## orthorhombic Cu$_3$As$_4$S$_3$Br$_3$ [No. 62], H in an interstitial position
ML-hybrid DFT (HSE06) results
remark: further charges may be stable
transition level above valence band (+1/0): 0.57 eV

## rhombohedral ScIn$_4$Si$_3$Ag$_2$Bi$_2$ [No. 148]
ML-DFT (r2SCAN) results
predicted band gap: 0.00 eV